# Learned estimates of DFT results for materials that may not exist (not calculations)

With ML-HSE06+SOC, we obtain for In0.5625Al0.4375P/GaAs0.8125Sb0.1875 on AlAs0.0625P0.9375(001) (remark: this method failed a lab check) an electron barrier from the first layer into the second of 0.16 eV. With ML-HSE06+SOC, we obtain for the ZnMgSe (Zn fraction 0.4375)–AlAsSb (Sb fraction 0.375) heterointerface (substrate: Al0.5Ga0.5Sb(001)) (remark: this method failed a lab check) an electron barrier from the first layer into the second of 0.09 eV. With ML-HSE06+SOC, we obtain for the HgCdS (Hg fraction 0.4375)–AlAsSb (Sb fraction 0.75) heterointerface (substrate: InP(001)) (remark: this method failed a lab check) an electron barrier from the first layer into the second of 1.27 eV. With ML-HSE06+SOC, we obtain for the In0.625Ga0.375As0.0625P0.9375–In0.375Al0.625As0.5P0.5 heterointerface (substrate: GaAs(001)) (remark: this method failed a lab check) an electron barrier from the first layer into the second of 0.20 eV. Calculations on the ZnO–In0.375Al0.1875Ga0.4375N heterointerface (substrate: Cd0.25Zn0.75O(0001)) with ML-HSE06+SOC (remark: this method failed a lab check) yield an electron barrier from the first layer into the second of -0.32 eV. Calculations on In0.3125Al0.5625Ga0.125Sb/In0.1875Ga0.8125Sb on In0.3125Ga0.6875Sb(001) with ML-HSE06+SOC (remark: this method failed a lab check) yield an electron barrier from the first layer into the second of -0.62 eV. With ML-HSE06+SOC, we obtain for the Zn0.625Mg0.375S0.9375Te0.0625–GaAs heterointerface (substrate: GaAs0.75Sb0.25(110)) (remark: this method failed a lab check) an electron barrier from the first layer into the second of -0.28 eV. With ML-HSE06+SOC, we obtain for the InAlAs (In fraction 0.875)–AlGaAs (Al fraction 0.25) heterointerface (substrate: InP(001)) (remark: this method failed a lab check) an electron barrier from the first layer into the second of 0.41 eV. Calculations on the HgMgTe (Hg fraction 0.125)–HgCdTe (Hg fraction 0.5) heterointerface (substrate: Hg0.4375Mg0.5625Te(110)) with ML-HSE06+SOC (remark: this method failed a lab check) yield an electron barrier from the first layer into the second of -1.13 eV. With ML-HSE06+SOC, we obtain for the GaAs–In0.75Al0.25As0.75P0.25 heterointerface (substrate: InP(001)) (remark: this method failed a lab check) an electron barrier from the first layer into the second of 0.07 eV. Calculations on the InAs–In0.75Al0.1875Ga0.0625As0.75Sb0.25 heterointerface (substrate: GaSb(110)) with ML-HSE06+SOC (remark: this method failed a lab check) yield an electron barrier from the first layer into the second of 0.31 eV. With ML-HSE06+SOC, we obtain for the Al0.4375Ga0.5625P0.8125Sb0.1875–GaAsP (P fraction 0.375) heterointerface (substrate: GaAs(001)) (remark: this method failed a lab check) an electron barrier from the first layer into the second of 0.15 eV. With ML-HSE06+SOC, we obtain for the Ge–SiGe (Ge fraction 0.6875) heterointerface (substrate: InP(001)) (remark: this method failed a lab check) an electron barrier from the first layer into the second of 0.00 eV. Calculations on the ZnMgSe (Zn fraction 0.5625)–Zn0.4375Cd0.125Mg0.4375Se heterointerface (substrate: In0.75Al0.25As(001)) with ML-HSE06+SOC (remark: this method failed a lab check) yield an electron barrier from the first layer into the second of -0.09 eV. With ML-HSE06+SOC, we obtain for In0.875Ga0.125As/In0.5Al0.5As0.875P0.125 on InP(001) (remark: this method failed a lab check) an electron barrier from the first layer into the second of 0.72 eV. Calculations on In0.125Al0.875As0.0625P0.9375/In0.0625Al0.875Ga0.0625As on GaAs(110) with ML-HSE06+SOC (remark: this method failed a lab check) yield an electron barrier from the first layer into the second of 0.21 eV.